| formula | symmetry | case | functional | remark | result |
|---|---|---|---|---|---|
| PbO (lead oxide) | No. 57 | Cl(O) defect, at the chemical potential limit most favorable to the defect | ML-r2SCAN+rVV10 with HSE06 band edges | further charges may be stable | formation energy ΔEf with the Fermi level at the center of the bandgap 0.9 eV |
| CsCuP2S6 | No. 26 | Al(P) defect, at the chemical potential limit most favorable to the defect | ML-r2SCAN with HSE06 band edges | further charges may be stable | formation energy ΔEf with the Fermi level at the center of the bandgap 1.2 eV |
| SrV2O6 (strontium vanadium oxide) | No. 12 | O(i) defect, at the chemical potential limit most favorable to the defect | ML-r2SCAN with HSE06 band edges | further charges may be stable | formation energy ΔEf with the Fermi level at the center of the bandgap 2.1 eV |
| Zn8TeSe2S5 | No. 81 | As(Se) defect | an ML model of the study of a defect (r2SCAN+rVV10, against HSE06's band edges) | further charges may be stable | formation energy of the defect with the Fermi level at mid-gap, under growth conditions that favour it 0.4 eV |
| AgCuGa2O4 | P-6m2 | Cr on Ag's site, in the growth that favours it most | ML-r2SCAN with HSE06 band edges | further charges may be stable | formation energy ΔEf with the Fermi level at the center of the bandgap 3.6 eV |
| CsRbNaAs (cesium rubidium sodium arsenide) | No. 164 | Rb(i) defect, at the chemical potential limit most favorable to the defect | ML-r2SCAN+rVV10 with HSE06 band edges | further charges may be stable | formation energy ΔEf with the Fermi level at the center of the bandgap 0.6 eV |
| BaZrO3 (barium zirconium oxide) | No. 140 | Rh(Zr) defect, at the chemical potential limit most favorable to the defect | ML-r2SCAN with HSE06 band edges | further charges may be stable | formation energy ΔEf with the Fermi level at the center of the bandgap 0.3 eV |
| Ca3Lu2O6 (calcium lutetium oxide) | No. 12 | N(O) defect | an ML model of the study of a defect (r2SCAN, against HSE06's band edges) | further charges may be stable | formation energy of the defect with the Fermi level at mid-gap, under growth conditions that favour it 1.4 eV |
| TbBi2O4Br | No. 123 | Br(O) defect, at the chemical potential limit most favorable to the defect | ML-r2SCAN with HSE06 band edges | further charges may be stable | formation energy ΔEf with the Fermi level at the center of the bandgap 2.1 eV |
| K2Pd3S4 (potassium palladium sulfide) | No. 69 | V(K) defect, at the chemical potential limit most favorable to the defect | ML-r2SCAN with HSE06 band edges | further charges may be stable | formation energy ΔEf with the Fermi level at the center of the bandgap 0.5 eV |
| Ba2Sn3O8 | C2/m | C on O's site, in the growth that favours it most | ML-r2SCAN with HSE06 band edges | further charges may be stable | formation energy ΔEf with the Fermi level at the center of the bandgap 4.4 eV |
| Ba3ZnPtO6 (barium zinc platinum oxide) | No. 167 | Ni(Ba) defect, at the chemical potential limit most favorable to the defect | ML-r2SCAN with HSE06 band edges | further charges may be stable | formation energy ΔEf with the Fermi level at the center of the bandgap 1.8 eV |
| Cs2ZrTe3 (cesium zirconium telluride) | No. 14 | Te(Cs) defect, at the chemical potential limit most favorable to the defect | ML-r2SCAN+rVV10 with HSE06 band edges | further charges may be stable | formation energy ΔEf with the Fermi level at the center of the bandgap 0.9 eV |
| Sr4As2O | No. 139 | N(O) defect, at the chemical potential limit most favorable to the defect | ML-r2SCAN+rVV10 with HSE06 band edges | further charges may be stable | formation energy ΔEf with the Fermi level at the center of the bandgap 0.3 eV |
| YIn3N4 | F222 | Be on In's site, in the growth that favours it most | ML-r2SCAN with HSE06 band edges | further charges may be stable | formation energy ΔEf with the Fermi level at the center of the bandgap 2.3 eV |
| TlPuVO6 (thallium plutonium vanadium oxide) | No. 5 | Cu(i) defect | an ML model of the study of a defect (r2SCAN, against HSE06's band edges) | further charges may be stable | formation energy of the defect with the Fermi level at mid-gap, under growth conditions that favour it 0.5 eV |
| Sc2MoO4(TeO3)2 | No. 14 | V(O) defect, at the chemical potential limit most favorable to the defect | ML-r2SCAN+rVV10 with HSE06 band edges | further charges may be stable | formation energy ΔEf with the Fermi level at the center of the bandgap 1.6 eV |
| CdBeTe2 (cadmium beryllium telluride) | No. 33 | Se(Te) defect | an ML model of the study of a defect (r2SCAN+rVV10, against HSE06's band edges, with one trapped carrier's self-interaction removed) | further charges may be stable | formation energy of the defect with the Fermi level at mid-gap, under growth conditions that favour it 0.2 eV |
| BaMgBiF (barium magnesium bismuth fluoride) | No. 129 | H(i) defect, at the chemical potential limit most favorable to the defect | ML-r2SCAN+rVV10 with HSE06 band edges | further charges may be stable | formation energy ΔEf with the Fermi level at the center of the bandgap 1.5 eV |
| TmLiSe2 (thulium lithium selenide) | No. 19 | O(Se) defect, at the chemical potential limit most favorable to the defect | ML-r2SCAN with HSE06 band edges | further charges may be stable | formation energy ΔEf with the Fermi level at the center of the bandgap 1.2 eV |
| Be2CON2 | No. 186 | Zn(C) defect, at the chemical potential limit most favorable to the defect | ML-r2SCAN with HSE06 band edges | further charges may be stable | formation energy ΔEf with the Fermi level at the center of the bandgap 3.6 eV |
| Cu2ZnSiSe2S2 | No. 5 | Sb(Si) defect, at the chemical potential limit most favorable to the defect | ML-r2SCAN with HSE06 band edges | further charges may be stable | formation energy ΔEf with the Fermi level at the center of the bandgap 1.6 eV |
| LiBaCuSiTe4 | No. 82 | H(i) defect | an ML model of the study of a defect (r2SCAN, against HSE06's band edges) | further charges may be stable | formation energy of the defect with the Fermi level at mid-gap, under growth conditions that favour it 1.6 eV |
| Bi3La5O12 | Ia-3d | La on Bi's site, in the growth that favours it most | ML-r2SCAN with HSE06 band edges | further charges may be stable | formation energy ΔEf with the Fermi level at the center of the bandgap -0.1 eV |